Crystal & Space group & Case & Method & Remark & Result \\
\hline
Sm3WO6(BO3) & Cmcm & - & ML-DFT (r2SCAN) & - & refractive index 2.01 \\
Mg₂GaSbO₆ & P2₁/m & - & ML-r²SCAN+rVV10 & - & Young's modulus 233 GPa \\
Rb₂NpO₂Cl₄ & C2/m & - & ML-r²SCAN+rVV10 shifted to the HSE06 gap & - & birefringence at long wavelengths 0.051 \\
Mg2PdSr8 & P4/mmm & - & ML-DFT (r2SCAN) & - & reflectance (650 nm) 71.1 % \\
Sc₂TeO₆ & P321 & - & ML-r²SCAN, of the electrons alone, at long wavelengths & - & refractive index 2.00 \\
GeGdTe3 & R3m & - & ML-optB86b-vdW & - & net magnetic moment 0.001 μB per atom \\
W₃Si₂O₁₃ & P1 & - & ML-r²SCAN+U & - & isochoric specific heat at 298 K 0.380 J/(g K) \\
SmLaO₃ & R3̄ & - & ML-DFT (r2SCAN) & - & ionic permittivity 15.2 \\
Mg7Zn16BaTe24 & Pm & - & ML-r²SCANh & - & volume 30.9 Å³ per atom \\
NiSbAsO₆ & P3̄1c & - & ML-DFT (r2SCAN) & - & formation energy with spin-orbit coupling -1.41 eV/atom \\
Hf4Sb2O3 & R-3m & - & ML-DFT (r2SCAN) & - & Young's modulus 138 GPa \\
LaMg₂Rh & Cmcm & - & ML-DFT (r2SCAN) & - & interband ε2 (2 eV) 18.2 \\
Ba₃MnTa₂O₉ & P3̄m1 & - & ML-r²SCAN+U shifted to the HSE06 gap & - & refractive index at 589 nm (along c) 2.11 \\
AcScTlSnPd₂Pt & P4/nmm & - & ML-DFT (r2SCAN) & - & interband ε2 (3 eV) 11.7 \\
ordered Hf₀.₅Zr₀.₅Cu & P4mm & - & ML-DFT (r2SCAN) & - & interband ε2 (0.5 eV) 27.7 \\
Sc₈CrAg₂ & C2/m & - & ML-DFT (r2SCAN) & - & resistivity times mean free path along worst axis 81 ×10⁻¹⁶ Ω m² \\
(001) SeO₃ surface & P2₁/m & - & ML-r²SCAN+rVV10 & - & tensile surface stress averaged over directions 0.09 N/m \\
Se₁₀H₁₈AlN₂As₈ & P2₁/c & - & ML-r²SCAN+rVV10 & - & predicted least direct gap slope with log volume 0.95 eV \\
ZrAl₂GaO₆ & R3 & - & ML-r²SCAN+U & - & hydrostatic bulk modulus 201 GPa \\
SrPt₃Bi₂ & P6₃/mmc & - & ML-DFT (r2SCAN) & - & volume 23.3 Å³ per atom \\
TiCrMnSi₂ & I4̄m2 & - & ML-DFT (r2SCAN) & - & reflectance (650 nm) 53.9 % \\
Si₃Fe & Pmmm & - & ML-DFT (r2SCAN) & - & reflectance (450 nm) 49.4 % \\
CaLaRu & R-3m & - & ML-r²SCAN+rVV10 & - & resistivity times mean free path along best axis 22.7 ×10⁻¹⁶ Ω m² \\
Ta (110)/MoB (110) (α-MoB structure) & - & - & ML-r²SCAN+rVV10 & this method failed a lab check & work of adhesion (at most twice the metal's surface energy) 5.0 J/m² \\
Hg₂HfSe₄ & I4̄ & temp. 300 K & ML-r²SCAN+rVV10 & - & frequency below which heat is carried (50%) 17.0 cm-1 \\
film of CdZnTe₂ (100) [zincblende (110)] on ZnGa₂O₄ (100) & - & - & ML-r²SCAN+rVV10 & - & interface dipole -0.64 eV \\
MnGa₂I₈ & Pc & - & ML-r²SCAN+U+rVV10 & - & distance to the next valence band of its spin 0.007 eV \\
Zn₂ScSbO₆ & R3 & - & ML-DFT (r2SCAN) & - & vibrational free energy (100 K) 63.9 meV/atom \\
LaPd₆Zn & P4/mmm & - & ML-DFT (r2SCAN) & - & mean sound speed 2.02 km/s \\
Y₂Er₃Si₄ & P2₁/c & - & ML-DFT (r2SCAN) & - & universal anisotropy index 0.208 \\
HfZr5C5 & C2/m & - & ML-DFT (r2SCAN) & - & reflectance (450 nm) 39.8 % \\
KAsBr₄ & C2/c & - & ML-hybrid DFT (HSE06) & - & predicted least direct gap with spin-orbit coupling 3.49 eV \\